Machine-learning estimates, not calculations

## Fm-3m Ir(111) on P212121 BeO2H2(101)
ML-r2SCAN+rVV10 results
remark: this method failed a lab check: work of separation
work of separation W_sep: 0.7 J/m^2

## Ccce AuSn4(001)/Pm-3m HoHg(111) interface
ML-r2SCAN+rVV10 results
work of separation W_sep: 2.3 J/m^2

## Fm-3m LuS(100)/Fd-3m YRh2(100) interface
ML-r2SCAN+rVV10 results
work of separation W_sep: 2.6 J/m^2

## R-3m Pt3Te4(0001) on P42/nmc HfO2(001)
ML-r2SCAN+rVV10 results
remark: this method failed a lab check: work of separation
work of separation W_sep: 0.4 J/m^2

## I41/amd In2S3(001)/I-4 Cu2ZnSnS4(100) interface
ML-r2SCAN+rVV10 results
work of separation W_sep: 0.3 J/m^2

## P63/mmc MgMoN2(10-12) on R-3m Al4C3(0001)
ML-r2SCAN+rVV10 results
work of separation W_sep: 1.3 J/m^2

## F-43m CdS(100)/Cmc21 BaZnF4(010) interface
ML-r2SCAN+rVV10 results
work of separation W_sep: 0.5 J/m^2

## P63/mmc Ta2GaC(0001)/P63/mmc Ru(0001) interface
ML-r2SCAN+rVV10 results
work of separation W_sep: 6 J/m^2

## I-43d Y2C3(100)/Cmcm CaAg(001) interface
ML-r2SCAN+rVV10 results
work of separation W_sep: 1.6 J/m^2

## Cmcm V2B3(010)/P-6m2 TaN(10-10) interface
ML-r2SCAN+rVV10 results
work of separation W_sep: 5.3 J/m^2

## Im-3m Mo(111)/R-3m SrUO4(01-12) interface
ML-r2SCAN+rVV10 results
remark: this method failed a lab check: work of separation
work of separation W_sep: 2.3 J/m^2

## Pm-3m VRh3(111)/R-3m NaErS2(10-14) interface
ML-r2SCAN+rVV10 results
remark: this method failed a lab check: work of separation
work of separation W_sep: 1.6 J/m^2

## P6/mmm ScB2(0001)/Cmm2 V2MoO8(010) interface
ML-r2SCAN+rVV10 results
remark: this method failed a lab check: work of separation
work of separation W_sep: 5 J/m^2

## P4/mmm CoPt(100) on Fm-3m Ag(100)
ML-r2SCAN+rVV10 results
work of separation W_sep: 2.8 J/m^2

## Fm-3m ThP(100)/Cmcm CrB(010) interface
ML-r2SCAN+rVV10 results
work of separation W_sep: 3.6 J/m^2

## I41md NbAs(001) on Pnnm Bi2O2S(021)
ML-r2SCAN+rVV10 results
remark: this method failed a lab check: work of separation
work of separation W_sep: 2.1 J/m^2

## I4/mcm TiSb2(110)/R-3m B(10-11) interface
ML-r2SCAN+rVV10 results
remark: this method failed a lab check: work of separation
work of separation W_sep: 2.7 J/m^2

## I4/mmm Ba4Sb2O(101)/Pnnm FeAs2(010) interface
ML-r2SCAN+rVV10 results
work of separation W_sep: 0.9 J/m^2

## P-3m1 Co2AlSi2(11-20)/I41/amd YSi2(103) interface
ML-r2SCAN+rVV10 results
work of separation W_sep: 2.2 J/m^2

## P63/mmc Be(0001)/P3121 AlPO4(0001) interface
ML-r2SCAN+rVV10 results
remark: this method failed a lab check: work of separation
work of separation W_sep: 0.9 J/m^2

## Cmcm CaAg(010) on P4/nmm LaCuOS(101)
ML-r2SCAN+rVV10 results
remark: this method failed a lab check: work of separation
work of separation W_sep: 1.2 J/m^2

## Ca(111) on Ni2B(112) (CuAl2 structure)
ML-r2SCAN+rVV10 results
remark: this method has passed no lab check, and failed one on pairs that react
work of separation W_sep: 3.1 J/m^2

## Pm-3m CoAl(111)/Fm-3m BaTe(100) interface
ML-r2SCAN+rVV10 results
remark: this method failed a lab check: work of separation
work of separation W_sep: 1.4 J/m^2

## P63/mmc Tc(10-10)/P63/mmc Tm(10-10) interface
ML-r2SCAN+rVV10 results
work of separation W_sep: 3.9 J/m^2

## P63/mmc Zr(10-11)/Pnnm PtGe2(010) interface
ML-r2SCAN+rVV10 results
work of separation W_sep: 3.2 J/m^2

## R-3c Ti2O3(11-20)/P-3m1 La2O2S(01-11) interface
ML-r2SCAN+rVV10 results
remark: this method failed a lab check: work of separation
work of separation W_sep: 0.9 J/m^2

## P63/mmc NiAs(10-10)/Pa-3 PdAs2(110) interface
ML-r2SCAN+rVV10 results
work of separation W_sep: 1.6 J/m^2

## P21/m TaS3(10-1)/R-3m RbDyO2(10-14) interface
ML-r2SCAN+rVV10 results
remark: this method failed a lab check: work of separation
work of separation W_sep: 0.5 J/m^2

## P63/mmc Cr2AlC(0001)/R-3c TeO3(0001) interface
ML-r2SCAN+rVV10 results
remark: this method failed a lab check: work of separation
work of separation W_sep: 6.6 J/m^2

## I4/mcm Co2B(110)/Fd-3m MgCu2(100) interface
ML-r2SCAN+rVV10 results
work of separation W_sep: 3.5 J/m^2

## P21/c ZnAs2(010) on F-43m BP(110)
ML-r2SCAN+rVV10 results
work of separation W_sep: 0.9 J/m^2

## Fm-3m Th(110)/Pnma Ca2Si(100) interface
ML-r2SCAN+rVV10 results
remark: this method failed a lab check: work of separation
work of separation W_sep: 1.4 J/m^2